Estimated by a model fitted to DFT

| Crystal | Space group | Case | Functional | Remark | Result |
|---|---|---|---|---|---|
| AlN | - | Al-site Li neighboring Al-site Ag (Li_Al–Ag_Al) | estimated HSE06 | - | binding energy (positive if they attract) (Ag_Al(0) + Li_Al(-1) → Ag_Al–Li_Al(-1)) 0.61 eV |
| 3C-SiC | F-43m, #216 | vacancy on the C sublattice neighboring Si-site As (V_C–As_Si) | ML-HSE06 | shallow levels aren't counted | transition level below conduction band (+3/+2) 1.46 eV |
| zircon-type HfSiO₄ | I4₁/amd, #141 | vacancy-assisted diffusion of substitutional Br on O sites, triply positive | surrogate HSE06 | - | migration barrier 3.32 eV |
| hexagonal La₂O₃ | - | La-site Nb neighboring antisite La on the O sublattice (Nb_La–La_O) | ML-predicted HSE06 | - | binding energy (positive if they attract) (La_O(+5) + Nb_La(+2) → La_O–Nb_La(+7)) -0.11 eV |
| GaN | - | N-site Te neighboring Ga-site Ge (Te_N–Ge_Ga) | estimated HSE06 | - | binding energy (positive if they attract) (between neutral defects) -0.57 eV |
| cubic ZnS | - | vacancy on the Zn sublattice neighboring S-site O (V_Zn–O_S) | ML-predicted HSE06 | - | binding energy (positive if they attract) (O_S(+1) + v_Zn(+1) → O_S–v_Zn(+2)) 0.92 eV |
| β-Ga₂O₃ | C2/m, #12 | Agᵢ migration, doubly positive | ML-r²SCAN | - | migration barrier 0.29 eV |
| c-In₂O₃ | - | In-site Zn neighboring O-site Ga (Zn_In–Ga_O) | estimated HSE06 | - | binding energy (positive if they attract) (Ga_O(+1) + Zn_In(-1) → Ga_O–Zn_In(0)) 1.51 eV |
| zinc-blende GaAs | F-43m | Be on Ga's site next to interstitial Fe | surrogate HSE06 | - | binding energy (positive if they attract) (Be_Ga(-1) + Fe_i(0) → Be_Ga–Fe_i(-1)) 0.15 eV |
| MgO | Fm-3m | C on O's site next to Ga on Mg's site | ML-predicted HSE06 | shallow levels aren't counted | transition level above valence band (+3/+1) 1.8 eV |
| h-BN | P6₃/mmc, #194 | B-site Si neighboring B-site Li (Si_B–Li_B) | ML-predicted HSE06 | shallow levels aren't counted | transition level above valence band (-2/-3) 5.17 eV |
| rhombohedral LaAlO₃ | R-3c, #167 | La-site Ta neighboring La-site Nb (Ta_La–Nb_La) | ML-estimated HSE06 | - | binding energy (positive if they attract) (Nb_La(+2) + Ta_La(+2) → Nb_La–Ta_La(+4)) -0.04 eV |
| zinc blende SiGe | - | Si-site Sn neighboring Ge-site P (Sn_Si–P_Ge), alloy in an ordered configuration | ML-predicted HSE06 | - | binding energy (positive if they attract) (between neutral defects) 0.29 eV |
| wurtzite BeO | P6₃mc, #186 | Teᵢ migration, doubly positive | ML-predicted r²SCAN | - | migration barrier 2.11 eV |
| ZrSiO₄ | I4₁/amd, #141 | Zr-site Ga neighboring Zr-site Al (Ga_Zr–Al_Zr) | ML-HSE06 | - | binding energy (positive if they attract) (Al_Zr(-1) + Ga_Zr(-3) → Al_Zr–Ga_Zr(-4)) -0.55 eV |
| monoclinic HfO₂ | - | Hf-site La neighboring Hf-site Be (La_Hf–Be_Hf) | ML-predicted HSE06 | shallow levels aren't counted | transition level below conduction band (-1/-3) 3.61 eV |